Approximate values: calculated results with some random noise added.

For the N–Sr complex (N_O–Sr_Hf) in m-hafnium oxide, the ΔE relative to the closest pair (lowest found, q = -3, d = 4.92 Å) expected from approximate r2SCAN meta-GGA is about -0.53 eV.
Property: ΔE relative to the closest pair (lowest found, q = 0, d = 3.79 Å); system: the Ga–N complex (Ga_Zn–N_O) in zincite (zinc oxide); approximate r2SCAN meta-GGA value: 0.61 eV.
With approximate r2SCAN meta-GGA, the ΔE relative to the closest pair (lowest found, q = -1, d = 4.37 Å) for the B–Be complex (B_Al–Be_Al) in 2H-aluminum nitride is about -0.09 eV.
The ΔE relative to the closest pair (lowest found, q = 0, d = 4.55 Å) that approximate r2SCAN meta-GGA assigns to the F–N complex (F_O–N_O) in C-type yttrium oxide is about 0.32 eV.
With exchange and correlation described by approximate r2SCAN meta-GGA, the ΔE relative to the closest pair (lowest found, q = -3, d = 4.49 Å) for the C–La complex (C_O–La_Hf) in baddeleyite-type hafnium oxide is -0.43 eV.
The ΔE relative to the closest pair (lowest found, q = +1, d = 4.57 Å) that approximate r2SCAN meta-GGA assigns to the Sc–vacancy complex (Sc_Zr–v_O) in monoclinic zirconia (P21/c) is 0.6 eV.
Based on approximate r2SCAN meta-GGA, the ΔE relative to the closest pair (lowest found, q = 0, d = 4.98 Å) for the F–Sc complex (F_O–Sc_Hf) in monoclinic hafnium oxide is estimated at about 0.42 eV.
The approximate r2SCAN meta-GGA value of the ΔE relative to the closest pair (lowest found, q = 0, d = 3.85 Å) for the Al–N complex (Al_Si–N_Si) in diamond cubic silicon is 1.02 eV.
Property: ΔE relative to the closest pair (lowest found, q = +3, d = 4.7 Å); system: the Sc–vacancy complex (Sc_Mg–v_O) in magnesium oxide (MgO) (Fm-3m); approximate r2SCAN meta-GGA value: -0.9 eV.
Here the ΔE relative to the closest pair (lowest found, q = -2, d = 3.98 Å) for N on O's site next to N on O's site in theta-Al2O3 (C2/m) is given by approximate r2SCAN meta-GGA as -0.05 eV.
Within the approximate r2SCAN meta-GGA approximation, the ΔE relative to the closest pair (lowest found, q = -2, d = 3.89 Å) for the C–N complex (C_N–N_O) in sinoite (disilicon dinitride oxide) takes the value 0.08 eV.
The table lists the approximate r2SCAN meta-GGA ΔE relative to the closest pair (lowest found, q = +3, d = 4.5 Å) for the P–vacancy complex (P_N–v_N) in wurtzite gallium nitride (P63mc) as about 0.42 eV.
If approximate r2SCAN meta-GGA is used for the F–Sn complex (F_O–Sn_Ga) in IGZO (InGaZnO4) (P2/m, alloy in an ordered configuration), the resulting ΔE relative to the closest pair (lowest found, q = +2, d = 3.79 Å) is -0.60 eV.
